{"compound": "Mg3CoAu2", "space_group": "P4/mmm", "method": "ML-r2SCAN", "width of hyperbolic range [eV]": 0.00}
{"compound": "Y2AuGa8", "space_group": "C2/m", "method": "ML-r2SCAN", "width of hyperbolic range [eV]": 0.00}
{"compound": "ScZn4CuIn2", "space_group": "P4/mmm", "method": "ML-r2SCAN", "width of hyperbolic range [eV]": 0.00}
{"compound": "Sr2CaIr3Bi4", "space_group": "P-4m2", "method": "ML-r2SCAN+rVV10", "width of hyperbolic range [eV]": 0.00}
{"compound": "Ni3Co4Zn2", "space_group": "C2/m", "method": "ML-r2SCAN", "width of hyperbolic range [eV]": 0.00}
{"compound": "Ca2IrPd3Bi4", "space_group": "P-4m2", "method": "ML-r2SCAN", "width of hyperbolic range [eV]": 0.00}
{"compound": "Ba3Au2Zn9", "space_group": "Immm", "method": "ML-r2SCAN", "width of hyperbolic range [eV]": 0.00}
{"compound": "LuW2Ge2", "space_group": "I4/mmm", "method": "ML-r2SCAN", "width of hyperbolic range [eV]": 0.00}
{"compound": "N2AgSn3", "space_group": "P-6m2", "method": "ML-r2SCAN", "width of hyperbolic range [eV]": 0.15}
{"compound": "NbIr5Zn4", "space_group": "P-3m1", "method": "ML-r2SCAN", "width of hyperbolic range [eV]": 0.00}
{"compound": "Hf3Ni4Si2", "space_group": "P-62m", "method": "ML-r2SCAN", "width of hyperbolic range [eV]": 0.00}
{"compound": "Ge2NbO6", "space_group": "R-3m", "method": "ML-r2SCAN", "width of hyperbolic range [eV]": 0.34}
{"compound": "CaSc3", "space_group": "Imm2", "method": "ML-r2SCAN", "width of hyperbolic range [eV]": 0.00}
{"compound": "LaPdTe", "space_group": "P4/nmm", "method": "ML-r2SCAN+rVV10", "width of hyperbolic range [eV]": 0.00}
{"compound": "Nb2NiSe2S4", "space_group": "C2/m", "method": "ML-r2SCAN+rVV10", "width of hyperbolic range [eV]": 0.34}
{"compound": "MgRhPd2Si", "space_group": "P4/mmm", "method": "ML-r2SCAN", "width of hyperbolic range [eV]": 0.00}
{"compound": "Ca6Hf2Ni8Ag3Au8", "space_group": "C2", "method": "ML-r2SCAN", "width of hyperbolic range [eV]": 0.00}
{"compound": "V3Os5", "space_group": "Cmmm", "method": "ML-r2SCAN", "width of hyperbolic range [eV]": 0.00}
{"compound": "Sn2AuIn3", "space_group": "Pmm2", "method": "ML-r2SCAN", "width of hyperbolic range [eV]": 0.00}
{"compound": "Mg4Cu5Zn", "space_group": "P4/mmm", "method": "ML-r2SCAN", "width of hyperbolic range [eV]": 0.00}
{"compound": "La2IrCu3", "space_group": "R-3m", "method": "ML-r2SCAN", "width of hyperbolic range [eV]": 0.00}
{"compound": "AuBi2", "space_group": "I4/mmm", "method": "ML-r2SCAN+rVV10", "width of hyperbolic range [eV]": 0.00}
{"compound": "K2Mg7", "space_group": "R-3m", "method": "ML-r2SCAN", "width of hyperbolic range [eV]": 0.00}
{"compound": "La2Zr3Ag3TeS10", "space_group": "P21/m", "method": "ML-r2SCAN+rVV10", "width of hyperbolic range [eV]": 0.28}